Machine-learning estimates, not calculations

[estimated r2SCAN+rVV10] film of cubic TiW(100) [bcc (100)] on bcc tungsten(110): work of separation = 4.97 J m-2
[estimated r2SCAN+rVV10] film of monoclinic Nb2Se(100) on tetragonal dititanium nitride (110): work of separation = 2.7 J m-2
[estimated r2SCAN+rVV10] film of C15 HfMo2(110) on cubic cesium bromide (110) (remark: this method failed a lab check: work of separation): work of separation = 0.85 J m-2
[estimated r2SCAN+rVV10] film of cubic ZrIr3(111) on trigonal magnesium bromide (0001) (remark: this method failed a lab check: work of separation): work of separation = 0.46 J m-2
[estimated r2SCAN+rVV10] Pnma Sn2S3(101) on Fd-3m Si(110): work of separation = 0.92 J m-2
[estimated r2SCAN+rVV10] Pnma SrRuO3(100) on Pnma Sb2Se3(100) (remark: this method failed a lab check: work of separation): work of separation = 0.92 J m-2
[estimated r2SCAN+rVV10] Mg(0001) on ScPO4(100) (zircon structure) (remark: this method failed a lab check: a work of adhesion's change between two substrates): work of separation = 0.63 J m-2
[estimated r2SCAN+rVV10] film of trigonal IrGe4(10-11) on hexagonal BaAgP(10-10) (remark: this method failed a lab check: work of separation): work of separation = 0.98 J m-2
[estimated r2SCAN+rVV10] film of cubic YPd3(110) on orthorhombic palladium disulfide (001) (remark: this method failed a lab check: work of separation): work of separation = 1.52 J m-2
[estimated r2SCAN+rVV10] P213 PdGa(100) on P42/nmc HfO2(001) (remark: this method failed a lab check: work of separation): work of separation = 1.02 J m-2
[estimated r2SCAN+rVV10] film of cubic thorium mononitride (111) on tetragonal tin(110): work of separation = 2.5 J m-2
[estimated r2SCAN+rVV10] Fd-3m LiZn(100) on P4/mbm Mo3B2(201): work of separation = 2.74 J m-2
[estimated r2SCAN+rVV10] film of cubic gallium phosphide (110) on orthorhombic magnesium germanium nitride (010): work of separation = 1.45 J m-2
[estimated r2SCAN+rVV10] film of β-Ag2MoO4(111) on cubic scandium nitride (100): work of separation = 1.08 J m-2
[estimated r2SCAN+rVV10] film of α-Pt2Si(112) on tetragonal Ba2ZrO4(001) (remark: this method failed a lab check: work of separation): work of separation = 1.29 J m-2
[estimated r2SCAN+rVV10] Im-3m V(100) on P-6m2 WC(10-11): work of separation = 5.49 J m-2